Estimates for ideal, clean interfaces

Calculations on Fm-3m Co2MnGa(110) on P63/mmc Ru(10-11) with ML-estimated r²SCAN+rVV10 yield a work of separation of 5.03 J/m².
Calculations on a Zr2InN(0001)/BaSnO3(110) stack with ML-estimated r²SCAN+rVV10 (remark: this method failed a lab check: work of separation) yield a work of separation of 3.96 J/m².
Calculations on a Hf3AlN(010)/HfH2(101) stack with ML-estimated r²SCAN+rVV10 yield a work of separation of 3.11 J/m².
With ML-estimated r²SCAN+rVV10, we obtain for a V3Ge(111)/Si(111) stack (remark: this method failed a lab check: work of separation) a work of separation of 4.32 J/m².
Calculations on an Y3Ge5(010)/CdCl2(0001) stack with ML-estimated r²SCAN+rVV10 (remark: this method failed a lab check: work of separation) yield a work of separation of 0.37 J/m².
Calculations on Fm-3m Pt(111) on C2/m NbSb2(20-1) with ML-estimated r²SCAN+rVV10 yield a work of separation of 2.93 J/m².
Calculations on a TiTe2(0001)/LaSn3(111) stack with ML-estimated r²SCAN+rVV10 yield a work of separation of 0.75 J/m².
Calculations on a PdGa(111)/Ni(110) stack with ML-estimated r²SCAN+rVV10 yield a work of separation of 3.69 J/m².
Calculations on a tetragonal YSi2(101)/CaTiO3(010) stack with ML-estimated r²SCAN+rVV10 (remark: this method failed a lab check: work of separation) yield a work of separation of 1.72 J/m².
Calculations on a VTc(111)/Pd(111) stack with ML-estimated r²SCAN+rVV10 yield a work of separation of 4.8 J/m².
With ML-estimated r²SCAN+rVV10, we obtain for a DyH2(111)/Cu3Sn(021) stack a work of separation of 1.75 J/m².
With ML-estimated r²SCAN+rVV10, we obtain for Pnma TiB(210) on P63/mmc Ti2AlN(10-10) a work of separation of 2.22 J/m².
Calculations on an Yb(100)/Th(100) stack with ML-estimated r²SCAN+rVV10 yield a work of separation of 1.61 J/m².
Calculations on a Cr3Si(110)/Pt2Ge3(100) stack with ML-estimated r²SCAN+rVV10 yield a work of separation of 4.61 J/m².
With ML-estimated r²SCAN+rVV10, we obtain for a TiRu(111)/Cd2GeAs4(100) stack (remark: this method failed a lab check: work of separation) a work of separation of 3.13 J/m².
With ML-estimated r²SCAN+rVV10, we obtain for a ZrH2(101)/tetragonal BaTiO3(110) stack (remark: this method failed a lab check: work of separation) a work of separation of 1.45 J/m².
Calculations on a WSi2(110)/HfSiO4(100) stack with ML-estimated r²SCAN+rVV10 (remark: this method failed a lab check: work of separation) yield a work of separation of 0.93 J/m².
Calculations on a Ta2C(0001)/TiSi2(010) [Cmcm] stack with ML-estimated r²SCAN+rVV10 yield a work of separation of 4.67 J/m².
With ML-estimated r²SCAN+rVV10, we obtain for an Au(110)/HgIn(01-12) stack a work of separation of 1.97 J/m².
With ML-estimated r²SCAN+rVV10, we obtain for a HfH2(101)/PtSn2(111) stack a work of separation of 1.43 J/m².
Calculations on a Mo3Si(111)/ZnCl2(110) stack with ML-estimated r²SCAN+rVV10 (remark: this method failed a lab check: work of separation) yield a work of separation of 1.48 J/m².
Calculations on an YAg(110)/CaHI(001) stack with ML-estimated r²SCAN+rVV10 (remark: this method failed a lab check: work of separation) yield a work of separation of 0.35 J/m².
Calculations on a TaSi2(10-11)/HfTe2(0001) stack with ML-estimated r²SCAN+rVV10 yield a work of separation of 0.68 J/m².
Calculations on a W5Si3(101)/TiIr3(111) stack with ML-estimated r²SCAN+rVV10 yield a work of separation of 5.16 J/m².
Calculations on an Al(100)/ScAl3(111) stack with ML-estimated r²SCAN+rVV10 yield a work of separation of 2.1 J/m².
With ML-estimated r²SCAN+rVV10, we obtain for a Ti6O(0001)/Li3As(10-10) stack (remark: this method failed a lab check: work of separation) a work of separation of 1.6 J/m².
Calculations on delafossite-type PtCoO2(11−20) with a V(110) overlayer with ML-estimated r²SCAN+rVV10 (remark: this method has passed no lab check, and failed one on pairs that react) yield a work of separation of 4.65 J/m².
Calculations on a CaAg(010)/SiTe2(01-11) stack with ML-estimated r²SCAN+rVV10 yield a work of separation of 1.54 J/m².
With ML-estimated r²SCAN+rVV10, we obtain for Fd-3m MgSc2S4(110) on Pm-3m K3AuO(110) a work of separation of 1.32 J/m².
With ML-estimated r²SCAN+rVV10, we obtain for a MgBr2(0001)/BeTe(111)B stack a work of separation of 0.19 J/m².
With ML-estimated r²SCAN+rVV10, we obtain for Pm-3m MgPd(100) on Fm-3m Pt(111) a work of separation of 3.72 J/m².
With ML-estimated r²SCAN+rVV10, we obtain for a rhombohedral CuAlO2(01-12)/AlGaAs2(100) [zincblende (110)] stack a work of separation of 0.7 J/m².